Learned estimates of DFT results

Al₂Ba₃Si₂ (Immm), one aluminum and one silicon atom with their lattice sites swapped, charge: 0 by ML-r²SCAN => antisite pair formation energy (nearby sites) 0.35 eV
Zn₃PdBa (Cmcm), one zinc and one palladium atom with their lattice sites swapped, charge: 0 by ML-r²SCAN => antisite pair formation energy (nearby sites) 0.34 eV
A15 SnTa₃, one tin and one tantalum atom with their lattice sites swapped, charge: 0 by ML-r²SCAN => antisite pair formation energy (nearby sites) 0.51 eV
Pt₆Si₅ (P2₁/m), one platinum and one silicon atom with their lattice sites swapped, charge: 0 by ML-r²SCAN => antisite pair formation energy (nearby sites) 1.88 eV
MoMnCa₂O₆ (P2₁), one molybdenum and one manganese atom with their lattice sites swapped, charge: 0 by ML-r2SCAN+U => antisite pair formation energy (nearby sites) 0.70 eV
Ga₂Ca₆Sb (Immm), one antimony and one calcium atom with their lattice sites swapped, charge: 0 by ML-r²SCAN => antisite pair formation energy (nearby sites) 3.05 eV
V4CoRu5 (Pmm2), Ru and Co on each other's sites, charge: 0 by ML-r²SCAN => antisite pair formation energy (nearby sites) -0.19 eV
barium selenide (Fm3̄m), one barium and one selenium atom with their lattice sites swapped, charge: 0 by ML-r²SCAN => antisite pair formation energy (nearby sites) 9.38 eV